In place of calculations or measurements, all entries below give a machine-learned model's estimate of what the named method would yield. Some random noise has been added.

Our ML-predicted HSE06 estimate of the association energy (energy released on pairing, with all species neutral) for the first-neighbour pair formed by an added carbon atom on top of the layer and the hafnium adatom in ML MoTe2 is about 0.7 eV.
For reference, the ML-predicted HSE06 binding energy of the complex (positive means attraction) for neutral defects for the niobium–calcium complex (Nb_i–Ca_Ga) in CuAu-I ordered InGaAs2 (P-4m2, #115, alloy in an ordered configuration) is 1.2 eV.
Going by ML-predicted HSE06, the binding energy (positive if they attract) (between neutral defects) for Mo on Ti's site next to interstitial N in tetragonal SrTiO3 (I4/mcm) should be 1.32 eV.
Checked the ML-predicted HSE06 pairing energy (neutral pair from neutral constituents, positive = bound) for the lithium-nitrogen pair (Li_Ga–Nᵢ) in monoclinic Ga₂O₃ and got about 3.1 eV.
Here the binding energy (positive if they attract) (between neutral defects) for a complex of a Sc interstitial and a substitutional Se impurity at the N site (Sc_i–Se_N) in h-boron nitride is given by ML-predicted HSE06 as about 0.54 eV.
With the ML-predicted HSE06 functional, the complex binding energy (neutral defects, positive = bound) for the Pd–Cu complex (Pd_In–Cu_i) in CuAu-I ordered InGaAs2 (chemically ordered alloy) works out to about 0.63 eV.
Within ML-predicted HSE06, the Eb (positive = bound) for neutral defects for the (Sb_N + Li_i) complex in c-boron nitride comes to -0.3 eV.
The ML-predicted HSE06 functional places the association energy for neutral defects (energy cost of separating the pair) for a vacancy of Cu next to Ti on Cu's site in Cu2O (Pn-3m) at 1.9 eV.
For a C–vacancy defect pair (C_i–Vac_O) in anatase (titanium dioxide), we find the ML-predicted HSE06 complex binding energy (neutral defects, energy cost of separating the pair) to be 2.3 eV.
[ML-predicted HSE06] The binding energy (neutral pair from neutral constituents, isolated defects minus complex) for interstitial Cr next to interstitial Na in Cu2O (Pn-3m) is 2.4 eV.
In ML-predicted HSE06, the binding energy of the complex for neutral pair from neutral constituents (> 0 is attractive) associated with the (N_O + Si_O) complex in ZnO (zinc oxide) is about 1.16 eV.
The short answer is that the ML-predicted HSE06 E_bind (neutral defects, > 0 is attractive) for Ba_Cu–Feᵢ in Cu₂O (cuprous oxide) (Pn-3m) is 0.9 eV.
Applied to H on O's site next to interstitial F in wurtzite ZnO (P63mc), ML-predicted HSE06 gives the complex binding energy for neutral defects (energy released on pairing) as 1.84 eV.
